Surrogate-model predictions

crystal, functional, remark, interfacial work of separation [J m⁻²]
Ta3Al2C(110) on LaRh(010), estimated r²SCAN+rVV10, -, 2.6
CrSb(10-10) on hexagonal NbN(10-11), estimated r²SCAN+rVV10, -, 2.4
LaRu2(100) on Y3GaO6(110), estimated r²SCAN+rVV10, this method failed a lab check: work of separation, 1.7
RuB2(001) on GdNbO4(010), estimated r²SCAN+rVV10, this method failed a lab check: work of separation, 1.3
R3m BaTiO3(11-20) on Pbcm CaNb2O4(100), estimated r²SCAN+rVV10, -, 1.1
trigonal SiO2(01-11) on Nd2O3(01-11), estimated r²SCAN+rVV10, -, 2.2
MnTiO3(01-12) on FeP2(010), estimated r²SCAN+rVV10, -, 1.4
Ti4O5(001) on hexagonal Co(0001), estimated r²SCAN+rVV10, -, 3.2